crystal & space group & functional & result \\
\hline
C20H26N4 & #2 & ML-r2SCAN+rVV10 & predicted smallest direct band-gap energy Eg,dir 3.04 eV \\
Mg2Sc3Fe5GeIr & #87 & ML-r²SCAN & imaginary part of the dielectric constant due to interband transitions at 1.25 eV 32.3 \\
Ca7La6Hf2As3O4 & #189 & ML-r²SCAN & speed of sound (transverse waves) 2.52 km s⁻¹ \\
NiGe(210) (MnP type)/Os(0001) interface & - & ML-r2SCAN+rVV10 & vertical distance across the interface 1.95 Å \\